Estimated by a model fitted to DFT

compound, theory, remark, work of separation [J/m²]
Pm-3m ZrRu(100)/P-6m2 MoP(10-11), estimated r2SCAN+rVV10, -, 4.09
P6/mmm TiB2(0001)/Fm-3m LaS(100), estimated r2SCAN+rVV10, -, 2.67
Pnnm Ti2Se(100)/F-43m InAs(110), estimated r2SCAN+rVV10, this method failed a lab check: work of separation, 2.06
NiAl(110) on HfGeO4(112) (scheelite structure), estimated r2SCAN+rVV10, this method failed a lab check: a work of adhesion's change between two substrates, 1.66
P213 PtAl(100) on Im-3m Nb(100), estimated r2SCAN+rVV10, -, 4.17
AgMg(110) on TiSi-ended Ti5Si3(0001) (Mn5Si3 structure), estimated r2SCAN+rVV10, "this method has passed no lab check, and failed one on pairs that react", 2.15
Mg(0001)/OsB2(110), estimated r2SCAN+rVV10, "this method has passed no lab check, and failed one on pairs that react", 2.48
P63/mmc Cr2AlC(10-10)/I4/mmm WSi2(101), estimated r2SCAN+rVV10, -, 2.17
I4/mmm MoSi2(110) on Pnma LaYO3(110), estimated r2SCAN+rVV10, this method failed a lab check: work of separation, 1.38
Pm-3m SrTl(100)/Pm-3m TmIn3(100), estimated r2SCAN+rVV10, -, 1.48
I4/mmm TiAl3(101)/I41/amd ScVO4(110), estimated r2SCAN+rVV10, this method failed a lab check: work of separation, 2.16
P4/nmm BaZrN2(001) on P4/nmm TmOI(001), estimated r2SCAN+rVV10, -, 0.41